Estimated by a model fitted to DFT

crystal  functional  remark  result
V3Si(110) (Pm-3n) on a Li2Te(110) (Fm-3m) substrate  ML-estimated r²SCAN+rVV10  this method failed a lab check: work of separation  ideal work of separation (W_sep) 1.37 J m-2
Li(100) (Im-3m) on a MnTe(10-10) (P6_3/mmc) substrate  ML-estimated r²SCAN+rVV10  this method failed a lab check: work of separation  ideal work of separation (W_sep) 1.36 J m-2
BaSnO3(100) (Pm-3m) on a CuBr(100) (F-43m) substrate  ML-estimated r²SCAN+rVV10  -  ideal work of separation (W_sep) 0.86 J m-2
Ti2AlN(0001) (P6_3/mmc) on a Mo2N(101) (I4_1/amd) substrate  ML-estimated r²SCAN+rVV10  -  ideal work of separation (W_sep) 4.67 J m-2
Ni2In3(10-10) (P-3m1) on an AlB2(0001) (P6/mmm) substrate  ML-estimated r²SCAN+rVV10  -  ideal work of separation (W_sep) 2.78 J m-2
RbNdO2(10-14) (R-3m) on a CaAl4O7(110) (C2/c) substrate  ML-estimated r²SCAN+rVV10  -  ideal work of separation (W_sep) 1.68 J m-2
PaN(100) (Fm-3m) on a ZrSiS(001) (P4/nmm) substrate  ML-estimated r²SCAN+rVV10  -  ideal work of separation (W_sep) 2.26 J m-2
TaB(111) covered by Cd(0001)  ML-estimated r²SCAN+rVV10  this method has passed no lab check, and failed one on pairs that react  separation work 2.08 J m-2
KH(110) (Fm-3m) on an InP(100) (F-43m) substrate  ML-estimated r²SCAN+rVV10  -  ideal work of separation (W_sep) 1.25 J m-2
RbSmO2(0001) (R-3m) on a Ca2PI(0001) (R-3m) substrate  ML-estimated r²SCAN+rVV10  -  ideal work of separation (W_sep) 0.17 J m-2
Fd-3m Ti2C(110) on I4/m Ti4O5(101)  ML-estimated r²SCAN+rVV10  -  ideal work of separation (W_sep) 3.82 J m-2
Ti3Al(0001) (P6_3/mmc) on a Ta2Ni(110) (I4/mcm) substrate  ML-estimated r²SCAN+rVV10  -  ideal work of separation (W_sep) 5.04 J m-2